However they are worded, all statements below give machine-learned estimates of the named method's results, not calculations or measurements. Some random noise has been added.

The work of separation after relaxation obtained with estimated r2SCAN for Au(001) on rutile-type IrO2(110) with H at 1.11 monolayer coverage where the two meet (remark: not checked against measurements) is 0.06 J/m².
Our estimated r2SCAN+rVV10 estimate of the relaxed work of separation (impurity left on the energetically preferred surface) for a layer of RuAl(110) on a substrate of IrO2(110) (rutile structure) with an amount of H equivalent to 0.40 ML sandwiched between them (remark: this method has passed no lab check, and failed one on pairs that react) is 2.02 J/m2.
What does estimated HSE06 give for the defect-pair binding energy (all species neutral, positive for attraction) of interstitial Ti and a single Co interstitial side by side in MoS2 (P63/mmc)? 1.3 eV.
Question: For an overlayer of Mg(0001) on Mo2C(111) (ζ-Fe2N structure) with C at a dose of 6.1e14 cm^-2 at the buried interface (remark: this method has passed no lab check, and failed one on pairs that react), what is the relaxed work of adhesion in estimated r2SCAN+rVV10? Answer: about 3.2 J/m².
As for the Co(0001)/Al-ended γ-LiAlO2-type LiAlO2(101) junction incorporating Cl at 6.0 atoms per nm² (remark: not checked against measurements), the relaxed work of separation with estimated r2SCAN comes out at about 0.1 J/m2.
With estimated r2SCAN, the segregation energy (negative when the best interface site is more stable than a site inside the semiconductor) for the Ga-on-Si substitution at the boundary between Si(001) and a film of Hf2Cu (relaxed from COD 1524980) (remark: an idealized interface) is about -1.32 eV.
The estimated HSE06 prediction for the neutral-state binding energy of one Re atom in place of a host In atom adjacent to B at a site normally held by In in In2O3 is about 1.0 eV.
Note on an interstitial Cu atom at the plane of contact between NbCo2Ga (relaxed from COD 1524143) and Si(001) (remark: an idealized interface): dopant segregation energy (positive if the dopant prefers the semiconductor interior to every interface site) with estimated r2SCAN is -1.3 eV.
Based on estimated r2SCAN, the interfacial segregation energy for the Ti_i defect at the interface between Bi and Ge(001) (remark: an idealized interface) is estimated at about -1.13 eV.
Estimated r2SCAN | Cu(111)/Y2O3(110) (bixbyite structure) with a sheet density of 8.8e14 C atoms per cm² between film and substrate (remark: not checked against measurements) | relaxed work of separation (cost per unit area of detaching the film, with the impurity on the more favourable face) | about 1.01 J/m²
Estimated defect-defect binding energy for a pair of adjacent defects in Si (Fd-3m) comprising substitutional Cr on the Si site and one Ta atom in place of a host Si atom (remark: all defects neutral) (estimated HSE06): about 2.7 eV.
In estimated HSE06, the defect-pair binding energy associated with one Sc atom in an interstitial position in the first coordination shell of Ba on the Si sublattice in SiGe, ordered as zinc blende (the real alloy is random) (remark: all defects neutral) is 2.7 eV.
In estimated HSE06, the defect-defect binding energy associated with C substituting for N immediately neighbouring one Ti atom in an interstitial position in AlN (P63mc) (remark: all defects neutral) is about 6.04 eV.
Going by estimated HSE06, the pair binding energy (energy of the isolated neutral defects minus that of the neutral pair) for the 1NN complex of P at a site normally held by Y with N on the O sublattice in bixbyite Y2O3 should be 4.28 eV.
For a system consisting of the Pt interstitial located at the Si(110)/NiP boundary (remark: an idealized interface), the estimated r2SCAN interface segregation energy is -1.8 eV.
With estimated r2SCAN, the segregation energy (final minus initial energy as the dopant leaves the semiconductor interior for the best interface site) for an interface between Zr5Ge3 and Ge(111) containing substitutional S (remark: an idealized interface) is about -3.8 eV.
